Learned estimates of DFT results (not calculations).

CuGeSiP3 [Cm, monoclinic]; ML-DFT (r2SCAN); T_D derived from the average phonon frequency 525 K
BaGeMo3O9 [P-6c2, hexagonal]; ML-DFT (r2SCAN); T_D derived from the average phonon frequency 729 K
SrCuSe2O6 [C2/c, monoclinic]; ML-DFT (r2SCAN); T_D derived from the average phonon frequency 651 K
Ti3Nd2O9 [Cm, monoclinic]; ML-DFT (r2SCAN); T_D derived from the average phonon frequency 683 K
Mg2SrF6 [I4/mmm, tetragonal]; ML-DFT (r2SCAN); T_D derived from the average phonon frequency 540 K
Y3ErWClO8 [P42/nmc]; ML-DFT (r2SCAN); T_D derived from the average phonon frequency 606 K
BaRb2O2 [Cc, monoclinic]; ML-DFT (r2SCAN); T_D derived from the average phonon frequency 278 K
AgCuZnSO4 [Pbam, orthorhombic]; ML-DFT (r2SCAN); T_D derived from the average phonon frequency 684 K
InTl3At4 [I4/mmm, tetragonal]; ML-DFT (r2SCAN); T_D derived from the average phonon frequency 125 K
Y2CaSiO6 [P21, monoclinic]; ML-DFT (r2SCAN); T_D derived from the average phonon frequency 742 K
Cu2MnSiTe4 [I-42m]; ML-DFT (r2SCAN); T_D derived from the average phonon frequency 281 K
GaRhRuZr [F-43m, cubic]; ML-DFT (r2SCAN); T_D derived from the average phonon frequency 337 K
Sc4ZrCu4 [I4mm]; ML-DFT (r2SCAN); T_D derived from the average phonon frequency 291 K
K5ReO6 [C2/m]; ML-DFT (r2SCAN); T_D derived from the average phonon frequency 525 K
LiCuMnGeO4 [I-4]; ML-r2SCAN+U; T_D derived from the average phonon frequency 663 K
GaSBr [P4/nmm, tetragonal]; ML-r2SCAN+rVV10; T_D derived from the average phonon frequency 358 K
CdLa2Se4 [Fd-3m]; ML-r2SCAN+rVV10; T_D derived from the average phonon frequency 221 K
As2Zr4O9 [Cc, monoclinic]; ML-r2SCAN+U; T_D derived from the average phonon frequency 652 K
Al4Sc2Sr9O18 [I4/mmm, tetragonal]; ML-DFT (r2SCAN); T_D derived from the average phonon frequency 635 K
Be2B2O5 [C2/c]; ML-DFT (r2SCAN); T_D derived from the average phonon frequency 1315 K
SnLaF5 [P1, triclinic]; ML-DFT (r2SCAN); T_D derived from the average phonon frequency 406 K
Co6CdZn2O12 [P63cm, hexagonal]; ML-DFT (r2SCAN); T_D derived from the average phonon frequency 800 K
Nd2Zn(SeO4)2(TeO3)2 [P-1]; ML-DFT (r2SCAN); T_D derived from the average phonon frequency 687 K
BiGa7Nb9LiO35 [Cm, monoclinic]; ML-DFT (r2SCAN); T_D derived from the average phonon frequency 724 K